According to ML-DFT (r2SCAN), orthorhombic RbBa2PaSe5 (space group Immm) has a hole mass of 1.11 m_e.

According to an ML model of a learned potential, amorphous Si-Ta-La-O-N (cation ratio Si:Ta:La = 40:30:30, N/(N+O) = 0.3) has a density of 5.72 g/cm³.

At the ML-r2SCAN with HSE06's shift level, amorphous Zr57Al43 oxide (remark: a learned potential made the glass; this method failed a lab check) shows an estimated Tauc gap of 5.31 eV.

According to ML-DFT (r2SCAN), tetragonal MnNi4Pt4 (space group I4/mmm) has a plasma frequency of 5.43 eV.